{"formula": "PdSr/alumina interface", "xc": "ML-r2SCAN", "remark": "a learned potential made the glass", "work of separation W_sep without relaxation [J m-2]": 1.84}
{"formula": "hafnium disulfide monolayer/molybdenum(110) interface", "xc": "ML-r²SCAN+rVV10 with HSE06 band edges", "remark": "this method failed a lab check", "φ_Bn [eV]": 0.41}